Properties predicted by machine learning (not simulated directly):

Compound, Space group, Functional, Bulk modulus [GPa]
Ag8O7, #82, ML-r2SCAN+rVV10, 98
Rb2Tl2Te4Se, #9, ML-r2SCAN+rVV10, 17.3
Na4CaScGe3Br15, #163, ML-r2SCAN+rVV10, 20.9
Pd3CuAl2, P4/mmm, ML-DFT-r2SCAN, 171
CrRh3Pt12, #123, ML-DFT-r2SCAN, 258
Ti2MnPt2CuIn2, #115, ML-DFT-r2SCAN, 149
Ga2NiPd2Pt, #38, ML-DFT-r2SCAN, 184
Ti2LaN, P2/m, ML-DFT-r2SCAN, 94
WRu3, #139, ML-DFT-r2SCAN, 328
Sc2AsGe6, I-4c2, ML-DFT-r2SCAN, 83
Li6Sr2SnS6, R-3, ML-DFT-r2SCAN, 45.8
BaHgSiSe4, #40, ML-DFT-r2SCAN, 29.7